Rough figures, taken from calculations and perturbed at random.

Using approximate DFT (r2SCAN), we find that the charge-state transition level (3+/0) referenced to the VBM for the Al–Sr complex (Al_Hf–Sr_Hf) in ferroelectric orthorhombic HfO2 (remark: the host may rearrange around Al_Hf–Sr_Hf(+3); the host may rearrange around Al_Hf–Sr_Hf(0)) is -0.4 eV.
System: the Sc–vacancy complex (Sc_Mg–V_Mg) in rocksalt MgO; functional: approximate DFT (r2SCAN); charge-state transition level (0/-) referenced to the VBM: about 0.17 eV.
Modelling S on O's site next to interstitial H in α-quartz SiO2 (P3221) (remark: the host may rearrange around S_O–H_i(+2)) with approximate DFT (r2SCAN), one finds that the charge-state transition level (2+/+) referenced to the VBM is about -0.44 eV.
According to approximate hybrid DFT (HSE06), the charge-state transition level (-/3-) referenced to the VBM for a zinc divacancy (V_Zn–V_Zn) in InGaZnO4 (indium gallium zinc oxide) (P2/m, no. 10, long-range-ordered alloy) (remark: v_Zn–v_Zn can rearrange into a lower defect) equals about 2.1 eV.
Applied to the F–Lu complex (F_O–Lu_Hf) in monoclinic HfO2 (P21/c, no. 14) (remark: at or just beyond a band edge in HSE06), approximate DFT (r2SCAN) gives the charge-state transition level (-/2-) referenced to the VBM as about 5.1 eV.
Turning to Ge on Si's site next to interstitial H in 4H-SiC (P63mc), the approximate DFT (r2SCAN) charge-state transition level (+/-) referenced to the VBM amounts to about 1.48 eV.
For the charge-state transition level (-/2-) referenced to the VBM for a Ti-for-Zr substitution in baddeleyite (O2Zr), the approximate DFT (r2SCAN) value is about 4.0 eV.
When Al on Ga's site next to Zn on Ga's site in beta-Ga2O3 (C2/m) is treated with approximate PBE0, the charge-state transition level (+/0) referenced to the VBM is 0.80 eV.
What does approximate PBE0 give for the charge-state transition level (-/2-) referenced to the VBM of the Ca–vacancy complex (Ca_Al–V_O) in α-Al2O3 (R-3c, no. 167) (remark: at or just beyond a band edge in HSE06)? about 8.39 eV.
The entry for the Ca–N complex (Ca_La–N_O) in rhombohedral AlLaO3 records the approximate PBE0 charge-state transition level (3+/2+) referenced to the VBM as about 1.61 eV.
The charge-state transition level (0/-) referenced to the VBM that approximate hybrid DFT (HSE06) assigns to the vacancy–F complex (V_Ca–F_i) in α-CaF2 is 1.81 eV.
The entry for the B–Hf complex (B_Si–Hf_Si) in beta-N4Si3 (remark: some electrons of B_Si–Hf_Si(-2) may be the host's own) records the approximate hybrid DFT (HSE06) charge-state transition level (-/2-) referenced to the VBM as about 5.08 eV.
